Surrogate-model predictions

ML-r²SCAN run on wurtzite gallium nitride, hydrogen interstitial migration, q=-1 finished: migration barrier = 1.57 eV
ML-predicted HSE06 run on ZrO2 (P42/nmc), Al migration by the interstitial mechanism, tetragonal, charge +1 finished: migration barrier = 1.7 eV
surrogate HSE06 run on SnO2 (P42/mnm), K migration by the interstitial mechanism, rutile, charge +1 finished: migration barrier = 0.36 eV
ML-estimated r²SCAN run on GaAs (F-43m), Ta migration by the interstitial mechanism, zinc-blende, charge +1 finished: migration barrier = 1.63 eV
estimated HSE06 run on wurtzite beryllium oxide, diffusion of the F_O-v_O complex, q=+1 finished: migration barrier = 4.84 eV
ML-estimated HSE06 run on garnet YAG, cadmium interstitial migration, q=+2 finished: migration barrier = 0.67 eV
estimated r²SCAN run on 3C-silicon carbide, diffusion of the Nb_C-v_C complex, q=0 finished: migration barrier = 5.54 eV
surrogate r²SCAN run on HfO2 (Pca21), vanadium migration by the interstitial mechanism, polar orthorhombic, charge +3 finished: migration barrier = 2.55 eV
ML-predicted HSE06 run on ZnS (F-43m), Nb migration by the interstitial mechanism, zinc-blende, charge +4 finished: migration barrier = 1.78 eV
ML-estimated r²SCAN run on orthorhombic disilicon dinitride oxide, diffusion of the Cl_N-v_N complex, q=+3 finished: migration barrier = 4.33 eV
ML-r²SCAN run on zinc-blende cadmium telluride, diffusion of the C_Te-v_Te complex, q=0 finished: migration barrier = 1.66 eV
estimated r²SCAN run on Ga2O3 (C2/m), Nb migration by the vacancy mechanism, β-phase, on Ga's site, paired with a vacancy of Ga, charge -1 finished: migration barrier = 2.65 eV